In3Se [Imma]; ML-r2SCAN+rVV10; ⟨ε_2^inter⟩ (800–2500 nm): 34.4
tetragonal Ra₃Y₄CuPd₁₂Au₁₀ [P4/mmm, #123]; ML-r2SCAN; ⟨ε_2^inter⟩ (800–2500 nm): 27.8